Estimates, from a fitted model

Columns: ML-estimated static dielectric constant; ML-estimated enthalpy of formation ΔH_f [eV/at.]
O4WZn2 is 14.2 -1.88
Ba2PrTa0.25Nb0.75O6 (C2/m) is 42.9 -3.35
Ca2SrBaSb2O (I4mm) is 20.1 -1.79
Tl0.5Cu4.5Ba2Ca3O11 (P4/mmm) is 18.3 -1.95
nickel molybdenum tungsten oxide (NiMoWO6) is 17.1 -1.95
Pb0.68Ge0.32Se is 145 -0.43
barium lanthanum tungsten oxide (BaLa2WO7) is 26.2 -3.25
RbH2Ge12B3O30 is 8.2 -2.01
yttrium gadolinium oxide (YGdO3) is 20.0 -3.86
Ba1.84Sr0.16DyNbCe0.018O6.04 is 40.6 -3.42
W3PdSn6Lu2O19 is 25.0 -2.13
Sr2BNbO6 (I4/m) is 24.3 -3.15
ZnSr2Si2S6O is 8.5 -1.74
lanthanum copper selenide (La2CuSe4) is 19.5 -1.75
ZnAlSiO4(ORb) is 6.8 -2.82
holmium chromium sulfide (HoCrS3) is 19.4 -1.62
HgBa2P4H6O16 is 8.4 -2.13
Rb4Si3Bi6O17 is 23.7 -1.99
DySbTe4 is 24.3 -0.72
Fe2Ti3SrSi3O16 is 22.5 -2.94
Hf0.5Ti0.5PbO3 is 383 -2.62
Tl6SeO6 is 17.1 -0.82
CsTaO3 (cesium tantalate) is 127 -2.87
ErWBrO4 is 10.4 -2.70